Machine-learning estimates, not calculations

* orthorhombic YF3, interstitially diffusing Sb in charge state +1: ML-HSE06 energy barrier for diffusion (excluding formation) 0.9 eV
* ZnSe in F-43m, mobile interstitial C in the -1 charge state, zinc-blende: surrogate r2SCAN migration enthalpy 0.91 eV
* SiO2 in P3221, Re in interstitial configuration in charge state +1, α-quartz: ML-r2SCAN migration barrier 1.47 eV
* zinc-blende CdTe, +2 state of interstitially diffusing Mn: ML-predicted r2SCAN hopping barrier for long-range diffusion 0.67 eV
* Cu2O in Pn-3m, silicon migration by the interstitial mechanism, cuprite, charge +4: ML-r2SCAN migration barrier 1.12 eV
* Si in Fd-3m, +1 state of Ni_int, diamond-cubic: surrogate r2SCAN kinetic barrier to long-range diffusion 0.18 eV
* BeO, Se(i)^-2, wurtzite: ML-r2SCAN migration enthalpy 2.26 eV
* rhombohedral LiTaO3, Br interstitial, q = -1: surrogate HSE06 diffusion barrier 1 eV
* HfO2 in P21/c, N substituting O and migrating via a O vacancy in charge state +3, monoclinic: ML-HSE06 hopping barrier for long-range diffusion 2.09 eV
* GaP in F-43m, interstitial Be diffusion, zinc-blende, charge +2: estimated r2SCAN kinetic barrier to long-range diffusion 0.88 eV
* HfSiO4, P_i in the +1 charge state, zircon-type: ML-predicted HSE06 migration barrier 1.18 eV
* SiC, +2 state of interstitially diffusing Sr, 4H: ML-predicted r2SCAN hopping barrier for long-range diffusion 2.34 eV
* rutile GeO2, Mo_i with charge 0: estimated r2SCAN migration barrier 1.61 eV
* Rh in Fm-3m, He interstitial, fcc: ML-estimated r2SCAN hopping barrier for long-range diffusion 0.31 eV
* θ-Al2O3, C on O moving with a neighbouring V_O carrying total charge +2: ML-predicted r2SCAN rate-limiting migration barrier 2.74 eV
* ZnO in P63mc, interstitial N diffusion, wurtzite, charge +3: ML-estimated HSE06 activation energy for migration 1.42 eV
* NiSi in Pnma, B hopping via vacancies, orthorhombic, on Ni's site, paired with a vacancy of Ni: estimated r2SCAN migration barrier 2.01 eV
* zinc-blende GaAs, mobile interstitial Lu, q = +3: estimated r2SCAN migration barrier 1.9 eV
* Ga2O3 in C2/m, vacancy-assisted La on Ga sites (with V_Ga), q = -3, β-phase: ML-predicted r2SCAN rate-limiting migration barrier 2.24 eV
* InP in F-43m, +1 state of interstitial Ge atoms, zinc-blende: surrogate HSE06 migration barrier 0.98 eV
* Ni in Fm-3m, Ba on Ni moving with a neighbouring V_Ni, fcc: ML-r2SCAN rate-limiting migration barrier 1.82 eV
* SnO in P4/nmm, Mo migration by the interstitial mechanism, tetragonal, charge +3: estimated HSE06 migration enthalpy 1.33 eV
* ZrSiO4, +2 state of O-site Te with an adjacent O vacancy, zircon-type: ML-predicted HSE06 hopping barrier for long-range diffusion 3.29 eV
* Si2N2O, Ta_int^+1, orthorhombic: ML-HSE06 rate-limiting migration barrier 0.96 eV